Predictions of a model fitted to DFT for materials that may not exist (not calculations).

| Compound | Symmetry | Case | Theory | Remark | Result |
|---|---|---|---|---|---|
| hexagonal Al3Ir2Pd3(10-10) | P-62m | - | ML-DFT (r2SCAN) | - | surface energy 1.81 J/m2 |
| tetragonal CuAu(001) on an orthorhombic magnesium tetraboride (100) substrate | - | - | ML-r2SCAN+rVV10 | this method failed a lab check | work of separation 2.35 J/m² |
| rhombohedral bismuth | R-3m | Ni in dilute solid solution | ML-r2SCAN+rVV10 | - | heat of solution from its element 1.80 eV |
| La2Te2S | R-3m | La vacancy, in the growth that favours it most | ML-r2SCAN+rVV10 with HSE06 band edges | further charges may be stable | formation energy with Fermi level in mid gap 2.35 eV |